| Crystal | Symmetry | Theory | Intrinsic resistivity at 300 K [micro-ohm cm] |
|---|---|---|---|
| Fe₂TiTe₄ | C2/m | ML-DFT (PBEsol) | 126 |
| YZr₄N₄ | I4/m | ML-r2SCAN meta-GGA | 32 |
| Ge₂IrW₂O₁₀ | P2₁2₁2 | ML-r2SCAN meta-GGA | 54 |
| Ni₃Ge₂S₂ | R3̄m | ML-r2SCAN meta-GGA | 40 |
| Y₅In₆Ga₄Co₅ | P2₁/c | ML-r2SCAN meta-GGA | 92 |
| Mn4Ni6Sb2As3 | P4/nmm | ML-r2SCAN meta-GGA | 37 |
| CsIn₈ | Fddd | ML-r2SCAN meta-GGA | 59 |
| TcGa2Si | C2/c | ML-r2SCAN meta-GGA | 68 |
| AgInSn | F-43m | ML-DFT (PBEsol) | 12 |
| ScYHf₂ | P4/mmm | ML-r2SCAN meta-GGA | 77 |
| Ca₂InSn | P2₁/m | ML-r2SCAN meta-GGA | 59 |
| LaAu₂Ga₂ | P4/nmm | ML-r2SCAN meta-GGA | 33 |